Calculated results with some random noise added

At the approximate HSE06 level, N_int in the 0 charge state in 4H-SiC (unpaired electrons: 1) shows an activation energy for migration (within the (0 0 1) plane) of 3.01 eV.
At the approximate r2SCAN level, Be_i^+2 in Y3Al5O12 (garnet) shows a migration energy (in all three dimensions) of 1.11 eV.
At the approximate r2SCAN level, the +1 state of diffusing K interstitials in zinc-blende ZnS (remark: The lowest form's or the saddle's largest moves, in the smaller cell and then in HSE06, add up to over 0.8 Å, so HSE06's value is less sure) shows a migration barrier (in all three dimensions) of 0.57 eV.
At the approximate DFT-r2SCAN level, vanadium migration by the interstitial mechanism in CdTe (space group F-43m) (zinc-blende, charge +2, unpaired electrons: 3) (remark: The search reached its limit of time before it had tried every likely hop, so a lower path is likelier than usual; By the program's test, r2SCAN's top is a crossing of two electronic states, and not a smooth saddle) shows a 3D migration energy barrier Em of 1 eV.
According to approximate HSE06, mobile interstitial Zn in charge state 0 in CaF2 (space group Fm-3m) (fluorite-type) has a diffusion barrier (in all three dimensions) of 1.03 eV.
According to approximate r2SCAN, interstitial Ga in charge state +1 in SiO2 (α-quartz) has a hopping barrier for long-range diffusion (along [0 0 1]) of 0.21 eV.
At the approximate HSE06 level, As migration by the vacancy mechanism in InP (space group F-43m) (zinc-blende, on P's site, paired with a vacancy of P, charge +1) shows a hopping barrier for long-range diffusion (in all three dimensions) of 2.5 eV.
According to approximate r2SCAN, Ti(i)^+2 in GaN (space group P63mc) (wurtzite, unpaired electrons: 2) (remark: If the spin changes on the way, to 0 unpaired electrons, the barrier in r2SCAN could be as low as 1.26 eV; If the spin changes on the way, to 0 unpaired electrons, the barrier in HSE06 could be as low as 1.52 eV) has a rate-limiting migration barrier (within the (0 0 1) plane) of 2.12 eV.
According to approximate r2SCAN, Ru_Rh–V_Rh pair in Rh (space group Fm-3m) (fcc) has a migration energy (in all three dimensions) of 2.36 eV.
At the approximate r2SCAN level, Zn interstitial in the 0 charge state in BeO (wurtzite) shows a hopping barrier for long-range diffusion (within the (0 0 1) plane) of 1.43 eV.
According to approximate r2SCAN, hydrogen migration by the interstitial mechanism in CoSi2 (space group Fm-3m) (fluorite-type) has a kinetic barrier to long-range diffusion (in all three dimensions) of 0.41 eV.
At the approximate HSE06 level, Ge(i)^0 in MgO (rock-salt) shows a migration energy (within the (1 1 1) plane) of 0.52 eV.
According to approximate HSE06, Fe_int, q = +3 in La2O3 (hexagonal, unpaired electrons: 5) (remark: The lowest form's or the saddle's largest moves, in the smaller cell and then in HSE06, add up to over 0.8 Å, so HSE06's value is less sure) has a diffusion barrier (within the (0 0 1) plane) of 0.75 eV.
At the approximate r2SCAN level, Al_Ta bound to a nearest-neighbour Ta vacancy in WC-type TaN (remark: 2 of the search's elastic bands or relaxations gave no result, which could hide a lower path) shows a migration barrier (within the (0 0 1) plane) of 3.54 eV.
According to approximate r2SCAN, substitutional Mg on the Al sublattice diffusing with a Al vacancy in charge state -4 in α-Al2O3 (remark: 1 of the search's elastic bands or relaxations gave no result, which could hide a lower path; The guest and the vacancy have formal charges of one sign, so they may repel, and be kept together only by the definition) has a hopping barrier for long-range diffusion (within the (0 0 1) plane) of 2.47 eV.
According to approximate r2SCAN, mobile interstitial Sb, q = +3 in Ga2O3 (space group C2/m) (β-phase) has a long-range migration barrier (along [0 1 0]) of 0.28 eV.
At the approximate HSE06 level, Ca interstitial in the +2 charge state in rutile SnO2 shows a migration enthalpy (along [0 0 1]) of 0.21 eV.
At the approximate r2SCAN level, La substituting Zr and migrating via a Zr vacancy, q = -5 in ZrO2 (space group P42/nmc) (tetragonal) (remark: r2SCAN's barrier changed by -3.96 eV from the smaller supercell to the larger, so it may not be converged in the cell's size; With this defect the whole of the smaller supercell can distort from the tetragonal structure, and fall in r2SCAN by 1.0 eV; The lowest form's or the saddle's largest moves, in the smaller cell and then in HSE06, add up to over 0.8 Å, so HSE06's value is less sure) shows an activation energy for migration (in all three dimensions) of 3.38 eV.
According to approximate r2SCAN, the Pt interstitial in the 0 charge state in Si3N4 (space group P63/m) (β-phase) has a migration barrier (along [0 0 1]) of 1.24 eV.
At the approximate r2SCAN level, the Zn interstitial in charge state +2 in AlAs (space group F-43m) (zinc-blende) shows a diffusion barrier (in all three dimensions) of 0.33 eV.
According to approximate r2SCAN, He in interstitial configuration, q = 0 in Y2O3 (space group Ia-3) (bixbyite) has a rate-limiting migration barrier (in all three dimensions) of 0.58 eV.
According to approximate HSE06, the +4 state of Si on interstitial sites in TiO2 (anatase) has a migration enthalpy (in all three dimensions) of 2.17 eV.
According to approximate r2SCAN, the +2 state of the Mo interstitial in rhombohedral LaAlO3 (unpaired electrons: 4) (remark: If the spin changes on the way, to 2 unpaired electrons, the barrier in r2SCAN could be as low as 0.89 eV; If the spin changes on the way, to 2 unpaired electrons, the barrier in HSE06 could be as low as 0.89 eV; If the spin changes on the way, to 0 unpaired electrons, the barrier in r2SCAN in the smaller cell could be as low as 1.03 eV; In r2SCAN, in the smaller cell, this record's own spin lies at only 1.24 eV at the highest saddle of the path with 0 unpaired electrons) has a migration enthalpy (in all three dimensions) of 2.26 eV.
According to approximate r2SCAN, the +2 state of mobile interstitial Ni in Sc2O3 (bixbyite, unpaired electrons: 2) has an energy barrier for diffusion (excluding formation) (in all three dimensions) of 1.89 eV.
At the approximate r2SCAN level, the -1 state of N_O bound to a nearest-neighbour O vacancy in HfO2 (monoclinic) shows a migration barrier (along [0 1 0]) of 2.98 eV.
According to approximate r2SCAN, the Al_Ta–V_Ta complex in bcc Ta has a rate-limiting migration barrier (in all three dimensions) of 1.15 eV.
At the approximate HSE06 level, mobile interstitial P with charge +1 in zinc-blende ZnSe shows a migration barrier (in all three dimensions) of 0.51 eV.
According to approximate r2SCAN, Sn on interstitial sites in the +2 charge state in bulk 2H-WS2 (remark: r2SCAN's barrier changed by -0.31 eV from the smaller supercell to the larger, so it may not be converged in the cell's size) has a rate-limiting migration barrier (within the (0 0 1) plane) of 1.44 eV.
At the approximate HSE06 level, the interstitial Sn atom in charge state +4 in ZnO (wurtzite) (remark: r2SCAN's barrier changed by +0.32 eV from the smaller supercell to the larger, so it may not be converged in the cell's size; In r2SCAN another form that isn't compact lies up to 0.3 eV below the one that the barrier counts from) shows a diffusion barrier (within the (0 0 1) plane) of 1 eV.
According to approximate r2SCAN, diffusing H interstitials in the +1 charge state in InGaZnO4 (space group P2/m) (ordered crystalline) has an activation energy for migration (along [0 1 0]) of 0.65 eV.
At the approximate r2SCAN level, interstitial Ga atoms with charge +1 in hafnon, HfSiO4 shows an energy barrier for diffusion (excluding formation) (along [0 0 1]) of 0.37 eV.
According to approximate r2SCAN, Sn atom at an interstitial site, q = +2 in C (space group Fd-3m) (diamond-cubic) (remark: r2SCAN's barrier changed by -0.55 eV from the smaller supercell to the larger, so it may not be converged in the cell's size; In r2SCAN a form with the displaced host atom further from the guest, or the host further rearranged, lies up to 0.5 eV below the lowest compact form) has a long-range migration barrier (in all three dimensions) of 4.92 eV.